(102) La2MnZn surface [P4/mmm, No. 123] | ML-r²SCAN | vacuum work function 2.99 eV
NaAl2SbO6 [R3, No. 146] | ML-r²SCAN | elastic shear modulus 106 GPa
SrAlIO5 [P6_3, No. 173] | ML-r²SCAN | high-frequency relative permittivity 3.25
Ca (111)/YF3 (001) | ML-r2SCAN+rVV10 (remark: this method failed a lab check) | work of separation 0.97 J/m²